Estimates for ideal, clean interfaces

cubic TaN(100)/antiperovskite Ti3InN(111) interface by surrogate r2SCAN+rVV10 => work of separation 3.21 J m⁻²
tetragonal CuAl2(101)/orthorhombic PtGe(001) interface by surrogate r2SCAN+rVV10 => work of separation 2.43 J m⁻²
tetragonal AlInAs2(001) [zincblende (100)]/cubic ZnFe2O4(100) interface by surrogate r2SCAN+rVV10 => work of separation 1.68 J m⁻²
Pnma Ni2Si(101) on Pnma BaI2(001) by surrogate r2SCAN+rVV10 (remark: this method failed a lab check: work of separation) => work of separation 0.78 J m⁻²
I4/mmm Pr2O2Te(103) on R-3m RbHoS2(10-14) by surrogate r2SCAN+rVV10 => work of separation 1.07 J m⁻²
Im-3m W(110) on I4/mcm CoSn2(110) by surrogate r2SCAN+rVV10 => work of separation 3.27 J m⁻²
tetragonal Nb4O5(101)/hexagonal Y5Ge3(10-10) interface by surrogate r2SCAN+rVV10 => work of separation 3.26 J m⁻²
fcc Al(110)/tetragonal ZrSiS(001) interface by surrogate r2SCAN+rVV10 => work of separation 0.78 J m⁻²
WC-type ZrTe(10-11)/grossite CaAl4O7(100) interface by surrogate r2SCAN+rVV10 (remark: this method failed a lab check: work of separation) => work of separation 1.12 J m⁻²
I4/mmm Ca4Bi2O(001) on Cmc21 K2S3(010) by surrogate r2SCAN+rVV10 => work of separation 0.5 J m⁻²
P6422 TaSi2(10-10) on I4/mmm Pt2Si(100) by surrogate r2SCAN+rVV10 => work of separation 3.16 J m⁻²
RuAl(110)–O-terminated delafossite-type PdCoO2(0001) interface by surrogate r2SCAN+rVV10 (remark: this method has passed no lab check, and failed one on pairs that react) => work of separation 3.73 J m⁻²
P63/mmc Mo2GaC(10-12) on P63/mmc Tm(0001) by surrogate r2SCAN+rVV10 => work of separation 3.78 J m⁻²
cubic Bi4Si3O12(110)/orthorhombic Sr2SnS4(100) interface by surrogate r2SCAN+rVV10 => work of separation 0.66 J m⁻²
orthorhombic LaRh(010)/hexagonal NbN(10-10) interface by surrogate r2SCAN+rVV10 => work of separation 2.53 J m⁻²
bcc Ta(111)/orthorhombic HfTe5(010) interface by surrogate r2SCAN+rVV10 => work of separation 2.14 J m⁻²
Mg(0001) on Ni2B(112) (CuAl2 structure) by surrogate r2SCAN+rVV10 (remark: this method has passed no lab check, and failed one on pairs that react) => work of separation 2.99 J m⁻²
cubic TiC(100)/cubic FeCo(110) interface by surrogate r2SCAN+rVV10 => work of separation 3.51 J m⁻²
Sn(100)–Ta-terminated 211 MAX-type Ta2AlC(0001) interface by surrogate r2SCAN+rVV10 (remark: this method has passed no lab check, and failed one on pairs that react) => work of separation 3.15 J m⁻²
cubic LaAlO3(100)/cubic MgSe(100) interface by surrogate r2SCAN+rVV10 => work of separation 1.12 J m⁻²
Ru(0001)–Y-terminated aluminium diboride-type YB2(11−21) interface by surrogate r2SCAN+rVV10 (remark: this method has passed no lab check, and failed one on pairs that react) => work of separation 3.06 J m⁻²
tetragonal Zr2Ni(101)/monoclinic BaBiO3(111) interface by surrogate r2SCAN+rVV10 (remark: this method failed a lab check: work of separation) => work of separation 4.19 J m⁻²
Pm-3m TmIn3(110) on Pnma LaGaO3(001) by surrogate r2SCAN+rVV10 (remark: this method failed a lab check: work of separation) => work of separation 1.53 J m⁻²
bcc W(100)/hexagonal AuSn(10-11) interface by surrogate r2SCAN+rVV10 => work of separation 3.76 J m⁻²